Learned estimates of DFT results for possibly hypothetical materials (not first-principles results):

ML-r²SCAN+rVV10 run on Rb3Bi2ScS6 (R3c), at 300 K finished: κ_L (isotopically pure) = 1.11 W/(m K)
ML-r2SCAN run on monoclinic La3LuN4 (P2/c), for T = 300 K finished: κ_L (isotopically pure) = 2.75 W/(m K)
ML-r2SCAN run on rhombohedral Al3Sb4SeTlZn (R3m), temperature: 300 finished: κ_L (avg., isotopically pure, 300 K, r2SCAN-BTE) = 3.9 W/(m K)
ML-r²SCAN+rVV10 run on monoclinic BaMg8N8Sr3 (P2/m), for T = 300 K finished: κ_L (isotopically pure) = 4.3 W/(m K)